FeO6WY in P42nm, No. 102 / ML-r²SCAN+U shifted to the HSE06 gap / ordinary-ray index of refraction at a wavelength of 589 nm: 2.30